Values estimated by a neural network for known or invented materials (not calculations).

1. ZnHg2O3 in #7, Zn_i defect: ML-DD-RSH-CAM (remark: further charges may be stable) (0/1-) thermodynamic transition level above the valence band edge 2.33 eV